ML-DFT (r2SCAN) gives Rh$_9$Au$_3$Co$_2$ (#164) an E$_{form}$ of 0.07 eV/atom. ML-DFT (r2SCAN) predicts that the (105) surface of Na2Ge2O5 (Imm2) has an E$_{vac}$ − E$_{VBM}$ of 5.83 eV. an ML model of a dielectric-dependent hybrid + SOC gives the Ba$_{0.5}$Pb$_{0.5}$SnO$_3$/K$_{0.5}$Ag$_{0.5}$Nb$_{0.25}$Sb$_{0.75}$O$_3$ heterojunction on a (001) K$_{0.5}$Na$_{0.5}$Ta$_{0.5}$Nb$_{0.5}$O$_3$ substrate (remark: this method failed a lab check) a conduction band step from the first layer to the second layer of -0.62 eV. ML-r²SCAN+rVV10 gives the (0001) KYTe$_2$ surface (#166) a surface formation energy of 0.50 J m⁻². ML-r²SCAN+rVV10 with HSE06 band edges gives the P6$_3$/mmc Zr(10-10)/Pmc2$_1$ AlInN$_2$(110) [wurtzite (10-10)] interface (remark: this method failed a lab check) an electron barrier height of 0.26 eV. ML-hybrid DFT (HSE06) predicts that the (10-11) surface of Y2O3 (R-3c) (from the bulk band edges) has an E$_{vac}$ − E$_{VBM}$ of 6.58 eV. ML-r²SCAN with HSE06's shift gives amorphous La51S49 oxide (remark: a learned potential made the glass; this method failed a lab check) an estimated E$_{Tauc}$ of 6.15 eV. ML-PBEsol + SOC predicts that Ba$_4$Zn$_3$B$_4$Ir (#8) has a room-temperature resistivity of 89 μΩ·cm. ML-DFT (r2SCAN) gives Pd3Al on amorphous HfSiO4 (remark: a learned potential made the glass) a work of separation W$_{sep}$ without relaxation of 0.72 J m⁻². ML-DFT (r2SCAN) predicts that SnCo$_{15}$Se$_{16}$ (#69) has a shear modulus G of 36.5 GPa. ML-r²SCAN+rVV10 predicts that Fm-3m LaS(100) on F-43m InAs(110) (remark: this method failed a lab check) has a work of separation of 1.12 J m⁻². ML-DFT (r2SCAN) predicts that amorphous Si44Al41Hf10S5 oxide (remark: a learned potential made the glass) has a formation energy per atom (ΔE$_f$) of -3.00 eV/atom.